Surrogate-model predictions

4H-SiC (#186), nitrogen incorporated on the carbon sublattice neighboring chlorine incorporated on the silicon sublattice by ML-predicted HSE06 (remark: shallow levels aren't counted) → (2+/+) level relative to the valence band maximum 1.45 eV
monoclinic ZrO2, carbon incorporated on the oxygen sublattice neighboring barium incorporated on the zirconium sublattice by ML-estimated HSE06 (remark: shallow levels aren't counted) → (2-/4-) level relative to the valence band maximum 4.21 eV
wurtzite AlN (P63mc), Ga on Al's site next to interstitial vanadium (V, which isn't a vacancy) by surrogate HSE06 → binding energy of the complex for (Ga_Al-vanadium_i)^0 from Ga_Al^0 + vanadium_i^0 (isolated defects minus complex) 0.22 eV
HfO2 (#29), titanium incorporated on the hafnium sublattice neighboring phosphorus incorporated on the hafnium sublattice by ML-HSE06 → binding energy of the complex for neutral defects (isolated defects minus complex) 1.18 eV
zinc-blende GaAs (F-43m), Cl on As's site next to Mg on Ga's site by estimated HSE06 → binding energy of the complex for neutral defects (isolated defects minus complex) 1.98 eV
alpha-quartz SiO2 (P3221), C on O's site next to a vacancy of Si by surrogate HSE06 → binding energy of the complex for E_F = E_v + E_g/2 (isolated defects minus complex) 6.77 eV
alpha-Al2O3, oxygen interstitial neighboring antimony incorporated on the aluminum sublattice by ML-estimated HSE06 → binding energy of the complex for (Sb_Al-O_i)^0 from Sb_Al^2+ + O_i^2- (isolated defects minus complex) 2.63 eV
β-Ga2O3 (C2/m), B on Ga's site next to interstitial O by ML-estimated HSE06 → binding energy of the complex for (B_Ga-O_i)^2+ from B_Ga^+ + O_i^+ (isolated defects minus complex) 0.94 eV
α-GaN, strontium incorporated on the gallium sublattice neighboring sodium incorporated on the gallium sublattice by surrogate HSE06 → binding energy of the complex for n-type limit, E_F = E_c (isolated defects minus complex) -0.79 eV
anatase TiO2 (I41/amd), Ca on Ti's site next to Mg on Ti's site by ML-predicted HSE06 → binding energy of the complex for Fermi level at the host's own trapped hole's level (isolated defects minus complex) 0.26 eV
bulk 2H-MoS2, interstitial tantalum diffusion, q = 0 by estimated r2SCAN → migration barrier 1.54 eV
diamond cubic Si (#227), substitutional nitrogen atom neighboring a substitutional silver atom by ML-estimated HSE06 → binding energy of the complex for (Ag_Si-N_Si)^- from Ag_Si^- + N_Si^0 (isolated defects minus complex) 2 eV
rutile SnO2, interstitial sulfur diffusion, q = -2 by estimated r2SCAN → migration barrier 0.53 eV
zinc-blende ZnSe, interstitial tantalum diffusion, q = +4 by ML-HSE06 → migration barrier 1.67 eV
zinc-blende InP (F-43m), Al on In's site next to N on P's site by ML-predicted HSE06 → binding energy of the complex for neutral defects (isolated defects minus complex) 0 eV
rhombohedral YOF, interstitial antimony diffusion, q = -1 by surrogate r2SCAN → migration barrier 1.15 eV
sinoite (Si2N2O), sodium interstitial defect neighboring phosphorus incorporated on the nitrogen sublattice by surrogate HSE06 → binding energy of the complex for neutral defects (isolated defects minus complex) 0.73 eV
HfSiO4 (I41/amd), La on Hf's site next to Mo on Si's site by ML-HSE06 → binding energy of the complex for (La_Hf-Mo_Si)^2- from La_Hf^- + Mo_Si^- (isolated defects minus complex) -0.03 eV
cuprite Cu2O, interstitial boron diffusion, q = -1 by ML-estimated r2SCAN → migration barrier 1.13 eV
A-La2O3, fluorine incorporated on the oxygen sublattice neighboring carbon incorporated on the oxygen sublattice by ML-predicted HSE06 (remark: shallow levels aren't counted) → (3+/+) level relative to the valence band maximum 2.86 eV
bixbyite In2O3, interstitial cadmium diffusion, q = +2 by surrogate r2SCAN → migration barrier 0.77 eV
ZnTe (#216), missing zinc atom neighboring carbon incorporated on the tellurium sublattice by ML-estimated HSE06 (remark: shallow levels aren't counted) → (3-/4-) level relative to the valence band maximum 1.64 eV
HfZrO4 (#7), nitrogen interstitial defect neighboring silver incorporated on the hafnium sublattice, atomically ordered alloy by ML-predicted HSE06 → binding energy of the complex for neutral defects (isolated defects minus complex) 4.29 eV
diamond-cubic Ge, hydrogen interstitial defect neighboring a chromium interstitial defect by ML-predicted HSE06 (remark: shallow levels aren't counted) → (+/0) level relative to the valence band maximum 0.43 eV